Machine-learning estimates, not calculations

| compound | method | work of separation W_sep [J/m2] |
|---|---|---|
| Cmcm Nb2B3(010) deposited on P4/mmm CoPt(001) | ML-predicted r2SCAN+rVV10 | 4.4 |